formula  space group  case  functional  remark  result
CH4N2S  Pmc21  H on C's site, in the growth that favours it most  ML-r2SCAN with HSE06 band edges  further charges may be stable  formation energy with Fermi level in mid gap 1.19 eV
ordered Sc0.25Al0.75N  Cm  interstitial ruthenium, in the growth that favours it most  ML-r2SCAN with HSE06 band edges  further charges may be stable  formation energy with Fermi level in mid gap 5.51 eV
BaCuScTe2Se  Cmcm  Hf on Sc's site, in the growth that favours it most  ML-r2SCAN+rVV10 with HSE06 band edges  further charges may be stable  formation energy with Fermi level in mid gap 0.30 eV
Er2GeS4  C2/m  gallium-on-germanium substitution, in the growth that favours it most  ML-r2SCAN+rVV10 with HSE06 band edges  further charges may be stable  formation energy with Fermi level in mid gap 0.73 eV
Bi2Te2Se  R-3m  F on Te's site, in the growth that favours it most  ML-r2SCAN+rVV10 with HSE06 band edges  further charges may be stable  formation energy with Fermi level in mid gap 0.79 eV
Ba4SiP4  P-42_1c  lanthanum-on-barium substitution, in the growth that favours it most  ML-r2SCAN+rVV10 with HSE06 band edges  further charges may be stable  formation energy with Fermi level in mid gap 0.05 eV
Ag2MgGeS4  Pmn2_1  silver-site vacancy, in the growth that favours it most  ML-r2SCAN with HSE06 band edges  further charges may be stable  formation energy with Fermi level in mid gap 0.17 eV
ZnSnO3  R3c  interstitial hydrogen  an ML model of the study of a defect (r2SCAN, against HSE06's band edges)  further charges may be stable  defect's formation energy in mid-gap, under the growth that favours it -0.40 eV
Ba2Nb2O7  Cmc2_1  interstitial hydrogen, in the growth that favours it most  ML-r2SCAN with HSE06 band edges  further charges may be stable  formation energy with Fermi level in mid gap -0.25 eV
Sr2Nd2O2Se3  C2/m  lithium-on-strontium substitution, in the growth that favours it most  ML-r2SCAN with HSE06 band edges  further charges may be stable  formation energy with Fermi level in mid gap 0.63 eV
HgCd2Se3  Cc  oxygen-on-selenium substitution, in the growth that favours it most  ML-r2SCAN+rVV10 with HSE06 band edges  further charges may be stable  formation energy with Fermi level in mid gap 1.01 eV
As2Te2S  R-3m  interstitial hydrogen  an ML model of the study of a defect (r2SCAN+rVV10, against HSE06's band edges)  further charges may be stable  defect's formation energy in mid-gap, under the growth that favours it 1.40 eV
Cd2Si2As3P  C2  Cd vacancy, in the growth that favours it most  ML-r2SCAN with HSE06 band edges  further charges may be stable  formation energy with Fermi level in mid gap 1.21 eV
Tl3YSe3  P21/m  interstitial Se, in the growth that favours it most  ML-r2SCAN+rVV10 with HSE06 band edges  further charges may be stable  formation energy with Fermi level in mid gap 0.83 eV
Ca2Zr3O8  C2/m  interstitial Cu  an ML model of the study of a defect (r2SCAN, against HSE06's band edges)  further charges may be stable  defect's formation energy in mid-gap, under the growth that favours it 1.19 eV
SrSiPbO4  I4/mmm  Si vacancy, in the growth that favours it most  ML-r2SCAN with HSE06 band edges  further charges may be stable  formation energy with Fermi level in mid gap 2.77 eV
Ga2TeS2  I41md  O on Te's site, in the growth that favours it most  ML-r2SCAN+rVV10 with HSE06 band edges  further charges may be stable  formation energy with Fermi level in mid gap 1.68 eV
BaY4Si5O17  P2_1/m  neodymium-on-barium substitution, in the growth that favours it most  ML-r2SCAN with HSE06 band edges  further charges may be stable  formation energy with Fermi level in mid gap -0.38 eV
MgF2  P42/mnm  Cr on Mg's site, in the growth that favours it most  ML-r2SCAN with HSE06 band edges  further charges may be stable  formation energy with Fermi level in mid gap -0.08 eV
Tm2CaTe4  Fd-3m  interstitial hydrogen  an ML model of the study of a defect (r2SCAN+rVV10, against HSE06's band edges)  further charges may be stable  defect's formation energy in mid-gap, under the growth that favours it 1.72 eV
AgCuAl2S4  I-4  Cu vacancy, in the growth that favours it most  ML-r2SCAN+rVV10 with HSE06 band edges  further charges may be stable  formation energy with Fermi level in mid gap -0.49 eV
In2MoO6  P4_2/mnm  magnesium-on-indium substitution, in the growth that favours it most  ML-r2SCAN with HSE06 band edges  further charges may be stable  formation energy with Fermi level in mid gap 1.17 eV
BaBPO5  P3_221  carbon-on-oxygen substitution, in the growth that favours it most  ML-r2SCAN with HSE06 band edges  further charges may be stable  formation energy with Fermi level in mid gap 4.10 eV
Rb2TaAl2SiNiSe5  P3m1  Rb on Ta's site, in the growth that favours it most  ML-r2SCAN with HSE06 band edges  further charges may be stable  formation energy with Fermi level in mid gap 3.22 eV
Ag3SbS4  Pmn2_1  antimony-site vacancy, in the growth that favours it most  ML-r2SCAN+rVV10 with HSE06 band edges  further charges may be stable  formation energy with Fermi level in mid gap 1.73 eV
Al2GeO5  C2/c  interstitial fluorine  an ML model of the study of a defect (r2SCAN, against HSE06's band edges, with one trapped carrier's self-interaction removed)  further charges may be stable  defect's formation energy in mid-gap, under the growth that favours it 4.92 eV
ordered Ga0.75Al0.25N  Pm  oxygen-on-nitrogen substitution, in the growth that favours it most  ML-r2SCAN with HSE06 band edges  further charges may be stable  formation energy with Fermi level in mid gap 0.21 eV
MoAs2Te2  P3m1  As vacancy, in the growth that favours it most  ML-r2SCAN+rVV10 with HSE06 band edges  further charges may be stable  formation energy with Fermi level in mid gap 1.69 eV
Ba2Sn3O8  P6_3mc  antimony-on-tin substitution, in the growth that favours it most  ML-r2SCAN with HSE06 band edges  further charges may be stable  formation energy with Fermi level in mid gap -0.98 eV
LiTaO3  R3c  tantalum on the lithium site, in the growth that favours it most  ML-r2SCAN with HSE06 band edges  further charges may be stable  formation energy with Fermi level in mid gap -2.72 eV
ordered CdSe0.5Te0.5  P3m1  tellurium on the cadmium site, in the growth that favours it most  ML-r2SCAN+rVV10 with HSE06 band edges  further charges may be stable  formation energy with Fermi level in mid gap 1.57 eV
GaAs  P6_3mc  tin-on-arsenic substitution, in the growth that favours it most  ML-r2SCAN with HSE06 band edges  further charges may be stable  formation energy with Fermi level in mid gap 0.66 eV